- LiAcSe2 in No. 166: ML-r2SCAN+rVV10 hole mass 1.1 m_e